Estimates, from a fitted model

Columns: ML-estimated fundamental band gap [electron volts]; ML-estimated Debye temperature [K]
In2O6Sr3 3.16, 344
AgOSbSe 1.19, 220
Sc0.96Lu0.04FeO3 2.07, 596
Rb2ZnI4 (rubidium tetraiodozincate) 4.26, 103
In2O7SbV 2.82, 430
CrF0.4Cl2.6 2.25, 267
I4MnO12Sr 3.11, 246
Fe0.04Ga0.96LiO6Se2 4.27, 363
Rb2BaSi0.99Ge0.01Se4 3.14, 162
GeSb2H14C5O2F4 3.94, 224
LiB14Au (Imma) 1.63, 901
LiGa0.85In0.15Te2 (I-42d, #122) 2.01, 189
AgK2Se4Si 2.31, 173
Cs4GeS4 3.23, 140
O9P2Sn2 5.13, 457
LaSe3Y 1.57, 241
RbSrF3 10.25, 295
Li0.19ZnAg1.81S4Sn 1.93, 235
F14GeHgSb2 4.41, 204
Al4Ge6O21Pb2Sr 4.40, 417
CuGaScSe4 1.09, 224
Na2La2Sb2S9 2.05, 240
Cr0.85Fe0.15F3 3.11, 431
Ho2K2Na9Nd3S13 2.92, 280
Li2MgOS4 2.76, 371
AgO8SbSe2 3.04, 288
In0.03Ga0.97Se 2.06, 209
Rb2Sn0.81Ca0.19Ge2Se6 1.90, 157
TiCo0.88Ni0.12O3 2.24, 567
Ag2Ga2Se6Si 2.33, 207
Ag2Cd3Ge2Se8 1.54, 186
As0.97P0.03 0.69, 250